Approximate values from a learned model for known or invented materials (not simulated directly)

| Formula | Symmetry | Case | Functional | Remark | Result |
|---|---|---|---|---|---|
| Dy2AsHg | R-3m | (0001) surface | ML-r2SCAN | - | work function 3.75 eV |
| glassy (SiO2)0.592(La2O3)0.183(TiO2)0.225 | - | - | an ML model of a learned potential | - | volumetric mass density 3.96 g/cm³ |
| glassy (La2O3)0.425(Al2O3)0.192(ZrO2)0.333(Nb2O5)0.05 | - | - | ML-r2SCAN with HSE06's shift | a learned potential made the glass; this method failed a lab check | predicted optical band gap E_g from the Tauc plot 4.96 eV |
| silver cadmium chloride (AgCd3Cl8) | No. 12 | - | ML-r2SCAN+rVV10 | - | hole effective mass 3.3 m_0 |
| Fm-3m Pt(111)/P2/c GdTaO4(001) interface | - | - | ML-r2SCAN+rVV10 | this method failed a lab check | interfacial work of separation 1.22 J/m2 |
| LaAl0.25Sc0.75O3/PbTiO3 heterojunction on LSAT(001) | - | - | an ML model of a dielectric-dependent hybrid + spin-orbit coupling | this method failed a lab check | conduction band lineup (PbTiO3 measured from LaAl0.25Sc0.75O3) -2.86 eV |
| Ga-Cu-Ru-Rh compound Ga10Cu3Ru5Rh2 | No. 47 | - | ML-r2SCAN | - | G 80 GPa |
| Sr2SnNiO6 | P21/c | (010) surface, from the bulk band edges | ML-HSE06 | - | E_vac − E_VBM 7.44 eV |